Formula, Symmetry, Theory, Result
monoclinic Co2Po3O8, C2/c, ML-r2SCAN+U, energy separation to the next valence band of the same spin 0.004 eV
monoclinic Y4Mg3MnCrW3O24, P2_1, ML-r2SCAN+U, estimated V(dE_g/dV) 0.04 eV
orthorhombic ordered TaGa0.5Al0.5, Cmcm, ML-r2SCAN, S-wave velocity VS 2.75 km s⁻¹
monoclinic VTa2MoCr, P2_1/m, ML-r2SCAN, maximum plasma frequency 5.33 eV
trigonal Cs4K3Mg2Br6F5, P3, ML-r2SCAN, r2SCAN Eg w/o SOC 5.01 eV
tetragonal LaZr2TiN4, P4/mmm, ML-r2SCAN, E-modulus 305 GPa
orthorhombic Zn4Pt3Mo, Pmmm, ML-r2SCAN, imaginary permittivity ε″ at 633 nm 23.6
Si0.46875Ge0.46875Sn0.0625/Si0.5Ge0.5 heterojunction grown on Si(001), -, ML-HSE06 with spin–orbit coupling, estimated band gap Eg of Si0.5Ge0.5 0.77 eV
Mn2Co4GaNb, R-3m, ML-r2SCAN, imaginary part of the dielectric constant due to interband transitions at 1 eV 21.3
monoclinic CaCuCoTe3, P2_1/m, ML-r2SCAN+rVV10, bulk modulus of elasticity 38 GPa
monoclinic Ra3V2O8, Cc, ML-r2SCAN+U, E-modulus 71 GPa
SrBiNbO6, P-31c, ML-r2SCAN with spin–orbit coupling, SOC-induced valence-band spin splitting 0.00 meV
trigonal CsCeMo2O8, P-3m1, ML-r2SCAN+U, c-axis electron effective mass 6.3 m_0
Sr2PdCu3Ga4, P-4m2, ML-r2SCAN, spin polarization at EF 2 %
tetragonal La2Ir4Sn3Bi, P-4m2, ML-r2SCAN, negative of the ratio of the real to the imaginary part of the permittivity at 633 nm 0.09
BaCa2MgO4, Cmcm, ML-r2SCAN, ρ 4.23 g/cm3